Output of a DFT surrogate for real and hypothetical materials

ML-r2SCAN gives the interchange of one O atom and one Sb atom in V5SbO15 (P4/n, No. 85) (charge: 0) an energy to exchange two nearby atoms of 6.89 eV.